# Learned estimates of DFT results (not simulated directly)

At the ML-r2SCAN with HSE06's shift level, melt-quenched amorphous Ge0.48Te0.4Ga0.12 (remark: a learned potential made the glass; this method failed a lab check) shows a predicted E_Tauc of 0.49 eV.

According to ML-r2SCAN+rVV10 with HSE06 band edges, silver chloride (100) on a Sr3P2O8 (0001) substrate has a ΔEv (AgCl relative to Sr3P2O8) of 1.11 eV.

According to ML-r²SCAN, the (10-17) surface of Sr3Sc6Ga6Co29Pt24 (R-3m) has a vacuum work function of 4.07 eV.

According to ML-r²SCAN, a neutral missing Zr atom (VZr) in Sr2ZrSnO6 (Fm-3m) (at the Zr-rich extreme) has an E_f of 16.25 eV.

At the ML-RPBE level, the (11-23) surface plane of Li2Te2AsPt2SeS2 (R3c) shows an E_ads(O) from RPBE of 1.01 eV.

At the ML-r²SCAN level, Sr4Sb2O9 (P63/m) shows an electronic part of the relative permittivity (εel) of 3.29.

At the ML-r2SCAN+rVV10 level, tantalum hemicarbide (01−12) covered by magnesium (0001) (remark: this method failed a lab check) shows an ideal work of separation of 2.54 J m-2.

According to ML-r²SCAN, Li2LuHfCu2Ru2 (I4/m) has an electrical resistivity at 300 K of 17.0 micro-ohm cm.